Crystal; Method; VBM of the film relative to the substrate [eV]
Sr4As2O(001) covered by SnS2(0001); ML-r²SCAN+rVV10 with HSE06 band edges; -1.72
Fd-3m ZnCr2O4(111) on Immm RbO(011), fit 3; ML-r²SCAN+rVV10 with HSE06 band edges; -1.02
YCuO2(11-20) covered by Mg2SiO4(101); ML-r²SCAN+rVV10 with HSE06 band edges; -1.92
SiC(100) [F-43m] covered by NaF(100); ML-r²SCAN+rVV10 with HSE06 band edges; -4.43
FeAs2(010) covered by SnO(001); ML-r²SCAN+rVV10 with HSE06 band edges; 0.69
Ca4P2O(001) covered by BaO2(001); ML-r²SCAN+rVV10 with HSE06 band edges; -2.05
Ag3PSe4(010) covered by InAs(110); ML-r²SCAN+rVV10 with HSE06 band edges; 0.50
Fm-3m Mg2Ge(110) on Amm2 BaTiO3(100), fit 2; ML-r²SCAN+rVV10 with HSE06 band edges; 3.43